ML-r2SCAN+rVV10 with HSE06 band edges predicts that F-43m NbFeSb(110) on Fm-3m HfO2(111) has a valence offset (film less substrate) of 3.19 eV.

ML-r2SCAN+rVV10 with HSE06 band edges predicts that a film of InGaZnO₄ (112̄0) on CsF (100), lattice match 2 has a valence offset (film less substrate) of 2.09 eV.